Neural-network predictions for real and hypothetical materials.

Ti8Fe2Cu3AgSn (space group P4/mmm) by ML-r²SCAN → worst-axis resistivity scaling figure of merit ρ0 × λ 37.7 ×10⁻¹⁶ Ω m²
HfPdIn6 (space group P4/mmm, #123) by ML-r²SCAN → worst-axis resistivity scaling figure of merit ρ0 × λ 21.0 ×10⁻¹⁶ Ω m²
Sr2Ag2In (space group C2/c, #15) by ML-r²SCAN → worst-axis resistivity scaling figure of merit ρ0 × λ 29.6 ×10⁻¹⁶ Ω m²
Y2AlZn7 (space group P-4m2) by ML-r²SCAN → worst-axis resistivity scaling figure of merit ρ0 × λ 13.8 ×10⁻¹⁶ Ω m²
Ti3Ta2AlSn3 (space group P63/mcm) by ML-r²SCAN → worst-axis resistivity scaling figure of merit ρ0 × λ 37.2 ×10⁻¹⁶ Ω m²
CrHfO4 (space group P2_1/c, #14) by ML-r2SCAN+U → worst-axis resistivity scaling figure of merit ρ0 × λ 435 ×10⁻¹⁶ Ω m²
Zr3Mn2Pd (space group P4/mmm, #123) by ML-r²SCAN → worst-axis resistivity scaling figure of merit ρ0 × λ 26.5 ×10⁻¹⁶ Ω m²
Ag6CrSnO8 (space group I4_1/amd, #141) by ML-r²SCAN → worst-axis resistivity scaling figure of merit ρ0 × λ 723 ×10⁻¹⁶ Ω m²
NbPd5Zr (space group P4/mmm, #123) by ML-r²SCAN → worst-axis resistivity scaling figure of merit ρ0 × λ 27.5 ×10⁻¹⁶ Ω m²
LaPtIn4 (space group Cmcm, #63) by ML-r²SCAN → worst-axis resistivity scaling figure of merit ρ0 × λ 34.5 ×10⁻¹⁶ Ω m²
Sc3UZr2N6 (space group C2/m, #12) by ML-r²SCAN → worst-axis resistivity scaling figure of merit ρ0 × λ 28.0 ×10⁻¹⁶ Ω m²
Zr2AgPd3Al4 (space group P-4m2) by ML-r²SCAN → worst-axis resistivity scaling figure of merit ρ0 × λ 18.0 ×10⁻¹⁶ Ω m²
Pd4W (space group P-42_1c, #114) by ML-r²SCAN → worst-axis resistivity scaling figure of merit ρ0 × λ 23.3 ×10⁻¹⁶ Ω m²
FeNi14As (space group P6_3/mmc, #194) by ML-r²SCAN → worst-axis resistivity scaling figure of merit ρ0 × λ 12.9 ×10⁻¹⁶ Ω m²
Ni3Se2Pt4 (space group C2/m, #12) by ML-r²SCAN → worst-axis resistivity scaling figure of merit ρ0 × λ 24.4 ×10⁻¹⁶ Ω m²
LaSc2Al6 (space group P6/mmm, #191) by ML-r²SCAN → worst-axis resistivity scaling figure of merit ρ0 × λ 25.8 ×10⁻¹⁶ Ω m²
Ba2La6CrAg5Pt8 (space group Cm, #8) by ML-r²SCAN → worst-axis resistivity scaling figure of merit ρ0 × λ 50 ×10⁻¹⁶ Ω m²
La3CuGa12 (space group P4/mmm) by ML-r²SCAN → worst-axis resistivity scaling figure of merit ρ0 × λ 43.0 ×10⁻¹⁶ Ω m²
Pd2BiTe3 (space group P-3m1, #164) by ML-r²SCAN → worst-axis resistivity scaling figure of merit ρ0 × λ 18.8 ×10⁻¹⁶ Ω m²
Mg4Pd3 (space group R-3, #148) by ML-r²SCAN → worst-axis resistivity scaling figure of merit ρ0 × λ 12.3 ×10⁻¹⁶ Ω m²
Au8Sn2Si (space group C2/m, #12) by ML-r²SCAN → worst-axis resistivity scaling figure of merit ρ0 × λ 17.6 ×10⁻¹⁶ Ω m²
Sr2Sn2Bi (space group Cmmm, #65) by ML-r2SCAN+rVV10 → worst-axis resistivity scaling figure of merit ρ0 × λ 36.0 ×10⁻¹⁶ Ω m²
YNbRu (space group P4/nmm, #129) by ML-r²SCAN → worst-axis resistivity scaling figure of merit ρ0 × λ 22.9 ×10⁻¹⁶ Ω m²
Y3Pt5Si2 (space group C2/m, #12) by ML-r²SCAN → worst-axis resistivity scaling figure of merit ρ0 × λ 40.7 ×10⁻¹⁶ Ω m²
Pd6Cu5As (space group Immm) by ML-r²SCAN → worst-axis resistivity scaling figure of merit ρ0 × λ 19.0 ×10⁻¹⁶ Ω m²
ordered Ba0.5Ca0.5Pd2Si2 (space group P4/nmm, #129) by ML-r²SCAN → worst-axis resistivity scaling figure of merit ρ0 × λ 38.8 ×10⁻¹⁶ Ω m²
Al6NiAs2Se3 (space group C2/m, #12) by ML-r²SCAN → worst-axis resistivity scaling figure of merit ρ0 × λ 129 ×10⁻¹⁶ Ω m²
NbPd4Ge3 (space group I4/mmm, #139) by ML-r²SCAN → worst-axis resistivity scaling figure of merit ρ0 × λ 22.5 ×10⁻¹⁶ Ω m²
Zr3GaFe2Si4Sn2Au3 (space group P3m1, #156) by ML-r²SCAN → worst-axis resistivity scaling figure of merit ρ0 × λ 84 ×10⁻¹⁶ Ω m²
AgAu10Al2 (space group Fmmm, #69) by ML-r²SCAN → worst-axis resistivity scaling figure of merit ρ0 × λ 15.1 ×10⁻¹⁶ Ω m²
La6PdBi2Se3 (space group C2/m) by ML-r2SCAN+rVV10 → worst-axis resistivity scaling figure of merit ρ0 × λ 54 ×10⁻¹⁶ Ω m²
CeIn2 (space group Imma) by ML-r²SCAN → worst-axis resistivity scaling figure of merit ρ0 × λ 39.1 ×10⁻¹⁶ Ω m²